| Formula | Symmetry | Method | Spin splitting ΔCB [meV] |
|---|---|---|---|
| monoclinic SrHfSnS5 | P21/c | ML-r2SCAN + SOC | 0.0 |
| orthorhombic SrLaCuTe2S | Cmcm | ML-r2SCAN + SOC | 0.0 |